| formula | theory | remark | barrier height for holes going from Si0.96875Sn0.03125 to Si0.6875Ge0.3125 [eV] |
|---|---|---|---|
| Si0.96875Sn0.03125/Si0.6875Ge0.3125 on Si(001) | ML-HSE06 + SOC | this method failed a lab check | -0.19 |